These calculated values have been blurred a little, so none is exact

zinc-blende ZnSe (space group F-43m), one Al atom in place of a host Zn atom with Al on the Zn sublattice as its nearest neighbour | approximate HSE06 (remark: at or just beyond a band edge in HSE06) | (+2/0) level measured from the valence band maximum 2.62 eV
4H-SiC (space group P63mc), N interstitial as a nearest neighbour of one N atom in an interstitial position | approximate HSE06 (remark: N_i can rearrange into a lower defect) | pair binding energy at total charge -2 0.7 eV
monoclinic HfO2 (space group P21/c), C_O-C_O complex | approximate HSE06 (remark: C_O–C_O(+8) may not be converged; the host may rearrange around C_O–C_O(+8); a level of C_O–C_O may be missing) | binding energy (positive if they attract) (C_O(+4) + C_O(+4) → C_O–C_O(+8)) -2.34 eV
rhombohedral LaAlO3, complex of N at an O site and Si at an Al site | approximate HSE06 (remark: N_O–Si_Al(+5) may not be converged) | +5/+4 level, VBM-referenced -0.15 eV
SnO2 (space group P42/mnm), Ag interstitial with charge +1, rutile | approximate HSE06 | migration barrier (along [0 0 1]) 0.29 eV
HfZrO4 (space group Pc), Al on the Hf site paired with Ta on the Hf site, an ordered alloy | approximate HSE06 (remark: some electrons of Al_Hf–Ta_Hf(-4) may be the host's own; Al_Hf–Ta_Hf(-4) may not be converged; some electrons of Ta_Hf(-3) may be the host's own) | energy released by the reaction Al_Hf(-1) + Ta_Hf(-3) → Al_Hf–Ta_Hf(-4) -0.42 eV
θ-Al2O3, complex of one Mg atom in place of a host Al atom and N on the O sublattice at nearest-neighbour separation | approximate HSE06 | +2/+1 charge-state transition energy above the VBM 0.66 eV
germanium, S_Ge-V_Ge pair | approximate HSE06 | binding energy of the 0 complex 2.37 eV
GaAs (space group F-43m), Ge migration by the interstitial mechanism, zinc-blende, charge 0 | approximate HSE06 | long-range migration barrier (in all three dimensions) 0.61 eV
monoclinic ZrO2, carbon replacing an oxygen atom next to a hydrogen interstitial | approximate HSE06 (remark: C_O–H_i(+7) may not be converged; C_O(+6) may not be converged) | association energy for C_O(+6) + H_i(+1) → C_O–H_i(+7) -0.75 eV
2H-WSe2 (space group P63/mmc), P on the Se sublattice immediately neighbouring the P_Se substitutional defect | approximate HSE06 (remark: P_Se–P_Se(-2) has its parts in two layers) | binding energy (attraction positive) for P_Se(-1) + P_Se(-1) → P_Se–P_Se(-2) -0.26 eV
hafnon, HfSiO4, La-on-Hf substitution and a single Ti atom replacing Hf side by side | approximate HSE06 | transition level above valence band (-2/-3) 6.52 eV
wurtzite ZnO (space group P63mc), magnesium replacing a zinc atom next to the zinc vacancy | approximate HSE06 | location of ε(0/-1) above the valence band edge 1.05 eV
β-Ga2O3, Ti at a site normally held by Ga and the Al-on-Ga substitution on neighbouring sites | approximate HSE06 | E_B (neutral) 0.11 eV
BeO (space group P63mc), -2 state of Zn_Be + V_Be complex, wurtzite | approximate r2SCAN | diffusion barrier (within the (0 0 1) plane) 1.98 eV
rutile TiO2, Al on Ti's site next to a vacancy of O | approximate HSE06 (remark: sensitive to the host's soft mode) | binding energy of the complex formed via Al_Ti(-1) + v_O(+1) → Al_Ti–v_O(0) 0.08 eV